Surrogate-model predictions for known or invented materials.

BeNi$_{2}$ (I4/mcm)
functional: ML-r2SCAN
reflectance (650 nm): 64 %

IrSn$_{5}$Y (Cmcm)
functional: ML-r2SCAN
reflectance (650 nm): 63 %

AmMg$_{3}$Pd$_{6}$ (I$\bar{4}$)
functional: ML-r2SCAN
reflectance (650 nm): 59 %

Al$_{3}$Ca$_{2}$GaGe$_{2}$Pt (Amm2)
functional: ML-r2SCAN
reflectance (650 nm): 55 %

AuBa$_{2}$Se$_{5}$Te (Cmc2$_{1}$)
functional: ML-r²SCAN+rVV10
reflectance (650 nm): 34 %

CuIr$_{8}$La$_{4}$SrZn$_{6}$ (Pm)
functional: ML-r2SCAN
reflectance (650 nm): 59 %

CuSc6S4 (Cmcm)
functional: ML-r2SCAN
reflectance (650 nm): 57 %

Ba3ScAl3Ga13 (P6/mmm)
functional: ML-r2SCAN
reflectance (650 nm): 66 %

Hf$_{6}$Rh$_{18}$Sn$_{4}$V$_{15}$Zr$_{7}$ (Cmc2$_{1}$)
functional: ML-r2SCAN
reflectance (650 nm): 58 %

InSnF6 (Fm-3m)
functional: ML-r2SCAN
reflectance (650 nm): 15 %

PdSb$_{2}$Y$_{2}$ (P6$_{3}$/mmc)
functional: ML-r²SCAN+rVV10
reflectance (650 nm): 47 %

Rh$_{3}$ScZn$_{2}$ (P$\bar{3}$m1)
functional: ML-r2SCAN
reflectance (650 nm): 52 %